Task: estimate the ML-r2SCAN result for ScHfCo₂(110) (Fm3̄m, no. 225).
Answer: work function φ 4.00 eV

Task: estimate the ML-r2SCAN result for the (112) surface of BaZrO3 (I4/mcm) (from the bulk band edges).
Answer: ionisation energy 6.19 eV